crystal & symmetry & system & method & remark & result \\
\hline
In14PdAl & P4/mmm & - & ML-r2SCAN & - & shear modulus of elasticity 6.7 GPa \\
rhombohedral AgCu$_7$F$_{12}$ & No. 148 & - & ML-r²SCAN+U & - & formation energy per atom -1.54 eV per atom \\
Ba$_3$P$_4$(110) [Fdd2] covered by Ir(100) [Fm$\bar{3}$m] & - & - & ML-r²SCAN+rVV10 & this method failed a lab check & work of separation 2.85 J/m^2 \\
cubic Mg$_3$CdTe$_4$ & No. 215 & Mg–Cd antisite pair, charge: 0 & ML-r²SCAN+rVV10 & - & swap energy ΔE$_{swap}$ for two nearby atoms -0.03 eV \\
Pt on CdS(0001) & - & - & ML-r2SCAN & - & energy per unit interface area 0.81 J/m^2 \\
Ca3Au2Ag & Cmcm & - & ML-r2SCAN & - & bulk modulus B$_0$ 46.8 GPa \\
R-3m CdCN2(01-12) on Aem2 Bi2TeO5(100) & - & - & ML-r²SCAN+rVV10 with HSE06 band edges & - & ΔE$_v$ (film relative to the substrate) 0.91 eV \\
AlGaN$_2$(000$\bar{1}$)–Mo interface & - & - & ML-r2SCAN & - & energy per unit interface area 1.45 J/m^2 \\